Estimates from a network trained on simulations for possibly hypothetical materials.

Within ML-DFT (r2SCAN), monoclinic Pt$_8$Ga$_2$In$_3$Ho$_6$Ca$_2$Sr$_2$ in C2 is found to have a dip position in the reflection spectrum of 476 nm.

orthorhombic NiSe$_4$ in Pmna was studied in ML-r2SCAN+rVV10, where its ε$_2$^inter(0.5 eV) equals 28.2.

a (100)-oriented tetragonal PuCe$_4$O$_{10}$ surface in I4/mmm (from the bulk band edges) was studied in ML-r2SCAN+U, where its E$_{vac}$ − E$_{CBM}$ equals 4.38 eV.

Hf on Ta's site in Ta2O5 in C2/c was studied in ML-hybrid DFT (HSE06) (remark: further charges may be stable), where its (0/-) defect level below the bottom of the conduction band equals 3.87 eV.